Machine-learning estimates, not calculations

A chromium interstitial complexed with an oxygen interstitial in hafnium dioxide in Pca2_1 was studied in ML-estimated HSE06, where its binding energy of the complex for Fermi energy at mid-gap (> 0 is attractive) equals 1.22 eV.

I on N's site next to O on N's site in β-Si3N4 in P63/m was studied in ML-HSE06, where its binding energy of the complex for (I_N–O_N)′ formed from I_N^× + O_N′ (> 0 is attractive) equals 1.52 eV.

Within estimated HSE06, magnesium on the silicon site complexed with a beryllium interstitial in α-quartz silicon dioxide in P3_221 is found to have a binding energy of the complex for (Mg_Si–Be_i)′ formed from Mg_Si′′ + Be_i^• (> 0 is attractive) of 3.2 eV.

A nickel interstitial complexed with a nickel interstitial in 4H-carborundum in P6_3mc was studied in ML-estimated HSE06, where its binding energy of the complex for (Ni_i–Ni_i)^•• formed from Ni_i^• + Ni_i^• (> 0 is attractive) equals -0.01 eV.